Neural-network predictions

We ran ML-r2SCAN on Ni and Pt on each other's sites in Fe5NiPt4 in P4/mmm (charge: 0) and found that its formation energy of a pair of neighbouring anti-site defects is 0.10 eV.